| compound | space group | functional | resistivity times mean free path along best axis [×10⁻¹⁶ Ω m²] |
|---|---|---|---|
| trigonal MgCaAg₂Ga₂ | P3̄m1 | ML-DFT-r2SCAN | 11 |
| orthorhombic Co₂SiTe | Pmmn | ML-DFT-r2SCAN | 12 |
| hexagonal Th₇Co₃ | P6₃mc | ML-DFT-r2SCAN | 22 |
| La2Fe2Si2N | C2/m | ML-DFT-r2SCAN | 34 |
| hexagonal Tc₃PdRh₂Al₃ | P6̄2m | ML-DFT-r2SCAN | 10 |
| trigonal MnFe₂RuAl₂ | P3̄m1 | ML-DFT-r2SCAN | 15 |
| Pt5Ga2Al2 | C2/m | ML-DFT-r2SCAN | 12 |
| monoclinic PdPtZr₂ | P2₁/m | ML-DFT-r2SCAN | 15 |
| orthorhombic Sc₃SrP₄ | Cmmm | ML-DFT-r2SCAN | 22 |
| tetragonal Ti₂MnAl | P4/mmm | ML-DFT-r2SCAN | 28 |
| La2PdCu3Zn4 | P-4m2 | ML-DFT-r2SCAN | 11 |
| orthorhombic Zn₂InGa₄ | Immm | ML-DFT-r2SCAN | 8 |
| orthorhombic LaGd₃Mn₄Co₈ | Amm2 | ML-DFT-r2SCAN | 22 |
| tetragonal Ba₂AgZn₂ | P4/mbm | ML-DFT-r2SCAN | 17 |
| orthorhombic ScHf₃Mo₂ | Pmc2₁ | ML-DFT-r2SCAN | 13 |
| hexagonal CuNb₃S₆ | P6₃22 | ML-DFT-r2SCAN | 19 |